Estimated by a model fitted to DFT

B2 TiTc (100) on Heusler Co2MnSn (111); ML-r2SCAN+rVV10; work of separation 5.3 J/m²
tetragonal Ti3Ge (110) on delafossite PtCoO2 (0001); ML-r2SCAN+rVV10; work of separation 6.4 J/m²
orthorhombic Ru5Si3 (010) on cubic ZrB12 (100); ML-r2SCAN+rVV10; work of separation 4.6 J/m²
F-43m GaP(110) on P42/mnm NiF2(100); ML-r2SCAN+rVV10; work of separation 0.4 J/m²
orthorhombic PdSi (011) on orthorhombic Cd2GeAs4 (001); ML-r2SCAN+rVV10 (remark: this method failed a lab check: work of separation); work of separation 1.2 J/m²
hexagonal Hf3Al3C5 (0001) on perovskite YScO3 (001); ML-r2SCAN+rVV10 (remark: this method failed a lab check: work of separation); work of separation 2.7 J/m²
hexagonal WB2 (0001) on hexagonal TaB2 (10-11); ML-r2SCAN+rVV10; work of separation 5.3 J/m²
I4/mcm Zr2Si(101) on Fm-3m Ar(111); ML-r2SCAN+rVV10 (remark: this method failed a lab check: work of separation); work of separation 0.2 J/m²
hexagonal Ta2AlC (0001) on hexagonal MnTe (0001); ML-r2SCAN+rVV10 (remark: this method failed a lab check: work of separation); work of separation 2.2 J/m²
I4/mcm Ta5Ge3(110) on R-3c GaF3(01-12); ML-r2SCAN+rVV10 (remark: this method failed a lab check: work of separation); work of separation 1.7 J/m²
Pm-3m TiRu(110) on F-43m TbNiSb(110); ML-r2SCAN+rVV10 (remark: this method failed a lab check: work of separation); work of separation 3.5 J/m²
monoclinic Ta2Se3 (10-1) on fcc Al (110); ML-r2SCAN+rVV10; work of separation 0.8 J/m²